Rough figures, taken from calculations and perturbed at random.

Question: For N_O-N_O in rutile GeO2, what is the E_b (N_O^{0} + N_O^{+2} ⇌ (N_O–N_O)^{+2}, positive = bound) in approximate r²SCAN? Answer: about 1.96 eV.
Applied to F as an interstitial at the interface of Al0.25Ga0.75N on GaN(0001) (2.85×10¹⁴ per cm²), approximate HSE06 gives the segregation energy E_seg from the GaN interior as -0.12 eV.
The approximate HSE06 prediction for the E_b (neutral defects, positive = bound) of V_O-Ba_Hf in baddeleyite-type HfO2 (remark: the host may rearrange around Ba_Hf(0)) is 7.03 eV.
For reference, the approximate r²SCAN grain boundary segregation energy per defect for a Σ13(510) Cu grain boundary with C at interstitial site 1 and C substituted at the loose site is about -0.80 eV.
In this work, the segregation energy E_seg from the GaAs interior for the GaAs/Ge(001) heterojunction with Cu incorporated interstitially at the interface (0.78×10¹⁴/cm²) (remark: another sort of site lies lower) at the approximate r²SCAN level is -0.4 eV.
